At the ML-r²SCAN level, Y6ScS8 (yttrium scandium sulfide) in Fm-3m shows a resistivity at 300 K of 28.5 μΩ cm.

At the ML-r²SCAN level, GaNbNa2 intermetallic in P-6m2 shows a resistivity at 300 K of 29.0 μΩ cm.

At the ML-r²SCAN level, MgTbHg2 intermetallic in Fm-3m shows a resistivity at 300 K of 13.5 μΩ cm.

According to ML-PBEsol, ScSiTe in P4/nmm has a resistivity at 300 K of 21.0 μΩ cm.